crystal, symmetry, functional, F_vib(200 K) [meV per atom]
Cs4ZnCu3F12, "R-3m, No. 166", ML-r2SCAN+U, 15.4
CaTi(CrO4)3, "R3c, No. 161", ML-DFT-r2SCAN, 62.5
Zn2SiO4, Pbam, ML-r2SCAN+U, 68.7
Zr2Pt, I4/mcm, ML-DFT-r2SCAN, -7.1